Crystal & Symmetry & Case & Theory & Remark & Result \\
\hline
V2AuBi & P4/mmm, no. 123 & - & ML-r2SCAN meta-GGA & - & predicted energy gap 0.00 eV \\
Bi2ZnZrO6 & R3 & Li on Zn's site, in the growth that favours it most & ML-r²SCAN with HSE06 band edges & further charges may be stable & energy of defect formation with the Fermi level at the gap centre -0.36 eV \\
Hf7ZrBe8Se7S & R-3m, no. 166 & - & ML-r²SCAN+rVV10 & - & bulk modulus B 101 GPa \\
amorphous Ca53Hf47 oxide & - & - & ML-r²SCAN with HSE06's shift & a learned potential made the glass; this method failed a lab check & predicted E_Tauc 5.44 eV \\
Pa3Rh3Sb4 & I-43d, no. 220 & As_Sb center & ML-r²SCAN with HSE06 band edges & further charges may be stable & (0/+) level relative to the valence band maximum 0.18 eV \\
BaCaAl4O8 & P21 & - & ML-G0W0 with spin-orbit coupling & - & predicted energy gap 7.34 eV \\
Rb6As2PtSe3S4 & P21/m, no. 11 & (011) surface & ML-r2SCAN meta-GGA & - & E_vac − E_VBM 3.79 eV \\
Y3CuSiS7 & P63, no. 173 & - & ML-HSE06 hybrid DFT & - & high-frequency dielectric constant 6.43 \\
Mg2Be3OS4 & I-4m2 & Mg vacancy & ML-HSE06 hybrid DFT & further charges may be stable & (−/0) level relative to the valence band maximum 1.32 eV \\
TeO2(101) covered by Ir(001) & - & - & ML-r²SCAN+rVV10 with HSE06 band edges & - & Schottky barrier height for electrons 2.12 eV \\
Au3Zn on a-HfO2, with 7 O/nm² at the interface & - & - & ML-r2SCAN meta-GGA & a learned potential made the glass & work of adhesion Wad for rigid separation 3.53 J/m2 \\
LiRu7Rh4 & P-6m2, no. 187 & - & ML-r2SCAN meta-GGA & - & free-carrier plasma frequency 5.55 eV \\
Li12Nb9SbAs2O36 & Cm, no. 8 & Li vacancy hopping, ion charge: 1, path: the easiest & ML-HSE06 on a learned potential's paths & - & diffusion barrier 0.99 eV \\
Ti3SiC2(0001) contact to SnNb2O6(100) & - & - & ML-r²SCAN+rVV10 with HSE06 band edges & this method failed a lab check & Schottky barrier height for electrons 0.31 eV \\
YAg/ZnO(10-10) interface & - & - & ML-r²SCAN with HSE06 band edges & this method failed a lab check & Schottky barrier height for electrons -0.28 eV \\
Ce2MnI2 & P-3m1, no. 164 & (0001) surface & ML-r²SCAN+rVV10 & - & E_vac − EF 4.07 eV \\
non-crystalline Al0.75Bi0.25O1.5 & - & - & ML-r²SCAN with HSE06's shift & a learned potential made the glass; this method failed a lab check & predicted E_Tauc 4.11 eV \\
non-crystalline Sb0.3P0.45Se0.25 & - & - & ML-r²SCAN+rVV10 & a learned potential made the glass & Young's modulus of elasticity 26.8 GPa \\
BaReO3 & R-3c, no. 167 & - & ML-r2SCAN meta-GGA & - & predicted energy gap 1.27 eV \\
BeSnGe2Te4 & Fmm2, no. 42 & v_Te[0] center, Te-rich & ML-r2SCAN meta-GGA & - & energy of formation 2.02 eV \\
SiO2/HfO2 (amorphous, oxide dipole layer with Li/V = 50/50) & - & - & ML-r2SCAN meta-GGA & a learned potential made the glass; this method failed a lab check; the HfO2 is largely crystalline & threshold voltage shift -0.723 V \\
RuO2(110) contact to cubic GeTe(111) & - & - & ML-r²SCAN+rVV10 with HSE06 band edges & this method failed a lab check & Schottky barrier height for electrons 0.44 eV \\
Ca5Si2N6 & C2/c, no. 15 & (110) surface & ML-r²SCAN+rVV10 & - & surface energy per unit area 1.34 J/m2 \\
V3B2(201)/ZrSe2(0001) interface & - & - & ML-r²SCAN+rVV10 & this method failed a lab check & work of separation 1.43 J/m2 \\